Surrogate-model predictions

| formula | symmetry | case | theory | result |
|---|---|---|---|---|
| crystalline InGaZnO4, with Ga and Zn ordered in rows | - | La_In-W_In complex | surrogate HSE06 | energy released by the reaction La_In(0) + W_In(+1) → La_In–W_In(+1) 0.15 eV |
| diamond | - | nearest-neighbour configuration of an interstitial Fe atom and the N_C substitutional defect | surrogate HSE06 | binding energy of the pair in charge state +2 -0.47 eV |
| monoclinic ZrO2 | P21/c | Y at a Zr site paired with a missing Zr atom | estimated HSE06 | binding energy at E_F = the host's own trapped hole's level -0.1 eV |
| bixbyite In2O3 | Ia-3 | vacancy on the In sublattice adjacent to the O interstitial | ML-estimated HSE06 | energy lowering upon pairing, v_In(0) + O_i(+1) → v_In–O_i(+1) 2 eV |
| bulk 2H-WSe2 | - | nearest-neighbor pair of substitutional zinc on the tungsten sublattice and barium in place of one tungsten atom | ML-HSE06 | neutral complex dissociation energy 1.79 eV |
| zircon, ZrSiO4 | - | La on Zr's site next to Na on Zr's site | estimated HSE06 | binding energy (positive if they attract) (La_Zr(0) + Na_Zr(0) → La_Zr–Na_Zr(0)) 0.64 eV |
| wurtzite GaN | - | interstitial Co atom and an interstitial Ga atom on neighbouring sites | ML-predicted HSE06 | binding energy of the +2 complex 0.11 eV |
| h-BN | P63/mmc | nearest-neighbour configuration of a single C atom replacing B and the Cl-on-N substitution | ML-predicted HSE06 | binding energy associated with C_B(+1) + Cl_N(+2) → C_B–Cl_N(+3) -2.03 eV |
| 4H-SiC | - | S on Si's site next to Sc on Si's site | surrogate HSE06 | E_B (neutral) 2.69 eV |
| c-Si | - | complex formed by an interstitial vanadium atom and Y on a lattice site | ML-predicted HSE06 | binding energy Eb (Y_{Si}′ + vanadium_{i}^• ⇌ (Y_{Si}–vanadium_{i})^×, isolated defects minus complex) 1.02 eV |
| CuAu-I ordered InGaAs2 | P-4m2 | complex of a Si_Ga substitution and a Mn_i interstitial, an ordered alloy | ML-predicted HSE06 | binding energy (positive if they attract) (Fermi level at the valence band's top) -0.5 eV |
| diamond-cubic Ge | - | Ga on Ge's site next to interstitial N | ML-HSE06 | binding energy (attraction positive) for Ga_Ge(-1) + N_i(+1) → Ga_Ge–N_i(0) 0.75 eV |
| zinc-blende GaSb | - | C on Sb's site next to interstitial Fe | ML-estimated HSE06 | complex binding energy, C_Sb(-1) + Fe_i(+1) → C_Sb–Fe_i(0) 0.4 eV |
| wurtzite AlN | - | Se on N's site next to Ti on Al's site | estimated HSE06 | binding energy (positive if they attract) (between neutral defects) 1.77 eV |
| zinc-blende ZnSe | F-43m | Ba_Zn-In_Zn complex | surrogate HSE06 | binding energy for all-neutral constituents 0.02 eV |
| monoclinic HfO2 | P21/c | Ag on Hf's site next to Ca on Hf's site | surrogate HSE06 | complex binding energy for total charge -2 1.01 eV |
| HfSiO4 | I41/amd | one H atom in an interstitial position immediately neighbouring Sc on the Si sublattice | estimated HSE06 | binding energy of the +2 complex 0.29 eV |
| alpha-Al2O3 | R-3c | phosphorus in place of one oxygen atom beside germanium on the aluminum site | ML-HSE06 | binding energy with the Fermi level at the valence band's top -1.7 eV |
| α-quartz SiO2 | - | Sb_Si substitutional defect immediately neighbouring an interstitial Cu atom | surrogate HSE06 | binding energy evaluated at the conduction band's bottom 0.36 eV |
| ZB GaAs | - | Be_Ga-C_Ga pair | estimated HSE06 | binding energy, neutral complex from neutral partners 1.53 eV |
| wurtzite ZnO | - | interstitial Cu next to interstitial N | surrogate HSE06 | fixed-charge binding energy (q = +3) -0.58 eV |
| monoclinic Ga2O3 | - | B_Ga-Ti_Ga pair | ML-estimated HSE06 | reaction energy gain for B_Ga(0) + Ti_Ga(0) → B_Ga–Ti_Ga(0) 0.14 eV |
| zinc-blende SiGe | F-43m | substitutional Bi on the Si sublattice beside Be in place of one Si atom, an ordered alloy | surrogate HSE06 | binding energy evaluated at the conduction band's bottom 0.54 eV |
| orthorhombic Si2N2O | - | Ga at a site normally held by Si and P occupying one Si site side by side | estimated HSE06 | binding energy (positive if they attract) (Ga_Si(-1) + P_Si(+1) → Ga_Si–P_Si(0)) 1.02 eV |